# Learned estimates of DFT results for real and hypothetical materials (not calculations)

## Hf₂TeS₆ (space group C2/m, monoclinic), substitutional lanthanum on the hafnium site
ML-r²SCAN+rVV10 with HSE06 band edges results
remark: further charges may be stable
E(0/-) - E_VBM: 0.08 eV

## Mg₇CdSc₈O₈N₈ (space group P1, triclinic)
ML-HSE results
estimated electronic band gap: 3.17 eV

## Ca(OH)₂ in bilayer form
ML-r²SCAN+rVV10 results
remark: this method failed a lab check
work of adhesion (Wad): 0.461 J/m²

## PrMg(100) [Pm-3m] on top of Pt₂Te₃(0001) [R-3m]
ML-r²SCAN+rVV10 results
remark: this method failed a lab check
ideal work of separation (W_sep): 1.98 J/m²

## Cs₄MnHfO₆ (space group C2, monoclinic)
ML-r²SCAN+U results
hole effective mass: 5.7 m_0

## La₈Al₂Sn (space group Immm, orthorhombic)
ML-r²SCAN results
modulus of rigidity (G): 18.0 GPa

## Ta(110) on BaF2(111) (fluorite structure)
ML-r²SCAN+rVV10 with HSE06 band edges results
n-SBH: 2.36 eV

## Ba₂Rb₃AsO₆ (space group C2/m, monoclinic)
ML-HSE results
estimated electronic band gap: 3.31 eV

## C₂₄H₂₂O₄ (space group P-1, triclinic)
ML-r²SCAN+rVV10 results
estimated electronic band gap: 2.61 eV

## ZrCrRh₃S (space group Cmcm, orthorhombic)
ML-r²SCAN results
modulus of rigidity (G): 69 GPa

## Rb₃NbO₄ (space group P2/c, monoclinic)
ML-r²SCAN+rVV10 results
E_f: -2.35 eV atom⁻¹

## K₂BePtC₄O₁₀ (space group Pnma, orthorhombic)
ML-HSE results
estimated electronic band gap: 3.91 eV